Compound, Space group, Theory, DOS at the Fermi level (SOC included) [per eV per atom]
NbMgZnIn, "F-43m, no. 216", ML-r2SCAN, 0.31